# Output of a DFT surrogate for known or invented materials (not first-principles results)

formula	space group	case	theory	remark	result
Na5AgO4	C2/m, No. 12	-	ML-r2SCAN	-	hole eff. mass 5 m0
ZnCa2O3	R-3m	Ca migration by the vacancy mechanism, charge: 2, path: the easiest	ML-HSE06 on a learned potential's paths	-	barrier height for migration 1.0 eV
Sc6TeO12	R-3	Au on Te's site, in the growth that favours it most	ML-r²SCAN with HSE06 band edges	further charges may be stable	midgap formation energy 3.0 eV
Rh3Al2S	I4/mmm	-	ML-HSE06	-	estimated band gap Eg 0.0 eV
Cu2MnGeS4	I-42m, No. 121	migration of the copper vacancy, ion charge: 1, path: the easiest	ML-r²SCAN on a learned potential's paths	-	barrier height for migration 1.0 eV
(210) SrMnGeO4 surface	Pnma, No. 62	-	ML-r²SCAN+U+rVV10	-	surface formation energy 1.0 J/m2
Rb2KPdO2	Pnnm, No. 58	migration of the oxygen vacancy, ion charge: -2, path: the easiest	ML-HSE06 on a learned potential's paths	-	barrier height for migration 0.9 eV
CuZn(110) on Sc2O3(110) (bixbyite structure)	-	-	ML-r²SCAN+rVV10 with HSE06 band edges	-	n-type Schottky barrier height 2.3 eV
LaRhO3 (lanthanum rhodate)	Pnma, No. 62	N_{O} defect	ML-HSE06	further charges may be stable	(+/0) level relative to the valence band maximum 0.4 eV
Ni2VSb2CrO14	P2_1/m, No. 11	-	ML-r²SCAN+U+rVV10	-	G-modulus 46 GPa
CsAlCdTe3	Cmcm, No. 63	Hf_{Al} defect	ML-r²SCAN+rVV10 with HSE06 band edges	further charges may be stable	(0/-) level relative to the valence band maximum 1.9 eV
NaMg2GaTe4	Pmn21	neutral Te vacancy, Te-rich	ML-r2SCAN	-	energy of formation 2.8 eV
a-Si0.66Al0.34O1.569N0.174	-	-	ML-r2SCAN	a learned potential made the glass	static relative permittivity 5.4
Pd3Te2(010) (Cmcm)/MgO2H2(0001) (P-3m1) Schottky contact	-	-	ML-r²SCAN+rVV10 with HSE06 band edges	this method failed a lab check	n-type Schottky barrier height 4.3 eV
chromium(110)/matlockite-type lanthanum oxychloride (001)	-	-	ML-r²SCAN+rVV10 with HSE06 band edges	-	n-type Schottky barrier height 1.4 eV
NiTeO4	P4_2/m, No. 84	evaluated at temperature T = 300 K	ML-r2SCAN	-	monoisotopic lattice thermal conductivity 14 W/(m K)